Output of a DFT surrogate for real and hypothetical materials:

Na3As (P6_3/mmc, #194), As and Na on each other's sites, charge: 0 by ML-r2SCAN -> energy cost of swapping two nearby atoms 2.90 eV
Sc2TiFe3 (P6_3/mmc, #194), Ti and Fe on each other's sites, charge: 0 by ML-r2SCAN -> energy cost of swapping two nearby atoms 0.39 eV
MnZn8 (I4/mmm, #139), Zn and Mn on each other's sites, charge: 0 by ML-r2SCAN -> energy cost of swapping two nearby atoms 0.10 eV
HfAl2 (P63/mmc), Al and Hf on each other's sites, charge: 0 by ML-r2SCAN -> energy cost of swapping two nearby atoms 2.84 eV